an ML model of a dielectric-dependent hybrid + spin-orbit coupling gives PbTiO3/CaZrO3 on BaZr0.75Ti0.25O3(001) (remark: this method failed a lab check) a ΔEc (second layer relative to the first layer) of 2.3 eV.
ML-r2SCANh gives triclinic C22H28Cd3N2O14P2 [P-1, #2] an εs of 4.8.
ML-r2SCAN+rVV10 gives amorphous In45Cu26Al23Sn6 oxide (remark: a learned potential made the glass) a formation energy per atom (E_form) of -2.0 eV per atom.
ML-r2SCAN+rVV10 predicts that a-Al0.4Ta0.32Si0.28O1.96 (remark: a learned potential made the glass) has a density ρ of 4.5 g/cm³.
ML-r2SCAN with HSE06 band edges predicts that a film of Hf2Si on 4H-SiC(0001) (remark: this method failed a lab check) has a Schottky barrier Φn of 1.1 eV.
ML-hybrid DFT (HSE06) gives KNaBi2Ti4O12 [Amm2] a clamped-ion dielectric permittivity ε(∞) of 4.6.
ML-DFT (r2SCAN) predicts that RbKAuBi [Pnma] has a modulus of rigidity (G) of 7 GPa.
ML-r2SCAN+rVV10 predicts that a-Si0.52Ba0.24Zr0.24O1.76 (remark: a learned potential made the glass) has a Young's modulus of 66 GPa.